Predictions of a model fitted to DFT for real and hypothetical materials (not calculations).

1. amorphous Ge7Si8As6Se79: ML-r²SCAN+rVV10 (remark: a learned potential made the glass) per-atom formation energy -0.11 eV/atom
2. monoclinic LiNiTiNbO6 (Pc): ML-HSE ε(0) 30.1
3. ZnCo2Mo6Rh3 (I-43d): ML-r²SCAN Drude plasma frequency 2.95 eV
4. rhombohedral Tb2AgAuGe2 (R-3m): ML-r²SCAN Drude plasma frequency 1.98 eV